crystal	space group	case	method	remark	result
AgZn2F5	Cmcm	-	ML-DFT-r2SCAN	without LO-TO splitting	highest Γ-point phonon frequency 484 cm-1
La3NiSiS7	P1	-	ML-DFT-r2SCAN	-	εs 16.3
P-3m1 CaMg2Bi2(10-11) on F-43m BP(110)	-	-	ML-r2SCAN+rVV10 with HSE06 band edges	-	valence band discontinuity ΔEv (positive if higher in CaMg2Bi2) 1.18 eV
crystalline Ti3MoN4 on amorphous Al2O3 with 4.5 O/nm² between them	-	-	ML-DFT-r2SCAN	a learned potential made the glass; this method failed a lab check	effective work function 5.43 eV
interface of In0.1875Al0.3125Ga0.5P with Ga0.1875Al0.8125P, coherently strained to (001)-oriented AlAs0.25P0.75	-	-	ML-HSE06 + SOC	this method failed a lab check	valence band discontinuity ΔEv (positive if higher in In0.1875Al0.3125Ga0.5P) 0.28 eV
rhombohedral Y2C(10-14) deposited on cubic SiGe(110)	-	-	ML-r2SCAN+rVV10	this method failed a lab check	W_sep 2.36 J m⁻²
Tl2CeAg2Se4	C2/m	-	ML-DFT-HSE06	-	estimated energy gap 1.23 eV
BaAgTeF	P4/nmm	Te vacancy	ML-DD-RSH-CAM	further charges may be stable	ε(+/0) − Ev 0.86 eV
AcCl3	P63/m	Zr on Ac's site	ML-DFT-HSE06	further charges may be stable	ε(0/-) − Ev 5.08 eV
amorphous silicon-antimony-selenium (6 at.% Si, 7 at.% Sb and 87 at.% Se)	-	-	an ML model of a learned potential	-	ρ_mass 4.13 g/cc
amorphous La49Sb38Y13 oxynitride with 23% N	-	-	ML-DFT-r2SCAN	a learned potential made the glass	energy of formation -2.42 eV atom⁻¹
ScSbSe	I4/mmm	-	ML-r2SCAN+rVV10	-	free-carrier plasma frequency 4.72 eV
Rb2Ge2Se5	P4/nmm	-	ML-r2SCAN+rVV10	-	shear modulus G 8.4 GPa
amorphous In87Si13 oxide	-	-	ML-r2SCAN+rVV10	a learned potential made the glass	Young's modulus E 102 GPa
Na2SbBr5	C2	-	ML-DFT-r2SCAN	-	ε∞ (r2SCAN) 3.81
Ga in the Al matrix (T = 500 K)	-	-	ML-DFT-r2SCAN	-	ΔG_seg (bulk → GB) -0.24 eV
BaNa2CaO8(11-20) surface	R3m	-	ML-DFT-r2SCAN	-	surface energy σ 0.44 J m⁻²
Na3YbF7	P6/mmm	-	ML-DFT-HSE06	-	estimated energy gap 0.52 eV
Ba2LaAsO6	R-3	manganese dopant on an arsenic site (Mn_As)	ML-DFT-HSE06	further charges may be stable	ε(0/-) − Ev 0.80 eV
Ca2MgAu4Ge3	Pc	-	ML-DFT-r2SCAN	-	shear modulus G 24.5 GPa
monolayer MoS2 supported on Bi(0001)	-	-	ML-r2SCAN+rVV10 with HSE06 band edges	this method failed a lab check	barrier height ΦBn 0.18 eV
a-YTe9	-	-	ML-r2SCAN with HSE06's shift	a learned potential made the glass; this method failed a lab check	estimated Tauc gap 0.63 eV
ferroelectric orthorhombic HfO2(110)/sillenite-type Bi12GeO20(100) heterojunction, coincidence cell 2	-	-	ML-r2SCAN+rVV10 with HSE06 band edges	-	valence band discontinuity ΔEv (positive if higher in HfO2) -0.61 eV
Hf7SnO15	P21	-	ML-DFT-r2SCAN	-	εs 29.5
Ru(0001)/ilmenite-structured ZnTiO3(10−14) interface	-	-	ML-r2SCAN+rVV10 with HSE06 band edges	-	barrier height ΦBn 1.54 eV
cubic ZnSe(110) deposited on cubic GeTe(100)	-	-	ML-r2SCAN+rVV10	this method failed a lab check	W_sep 0.33 J m⁻²
TiGeSiO6(110) surface	P42nm	-	ML-DFT-r2SCAN	-	surface energy σ 0.92 J m⁻²
YAg2InS4	Imma	-	ML-HSE06+D3	-	estimated energy gap 0.92 eV
CaAg2HfO4	Pbcm	-	ML-DFT-r2SCAN	-	εs 13.2
CaLaMn10VCoO22	Pm	-	ML-r2SCAN+U	-	effective mass (holes) 3.4 m0
orthorhombic Sr2Nb2O7(010)/orthorhombic MoO3(100) heterojunction	-	-	ML-r2SCAN+rVV10 with HSE06 band edges	-	valence band discontinuity ΔEv (positive if higher in Sr2Nb2O7) 1.95 eV
Ni5Al4Ge2	P-3m1	-	ML-DFT-r2SCAN	-	room-temperature resistivity 10.3 micro-ohm cm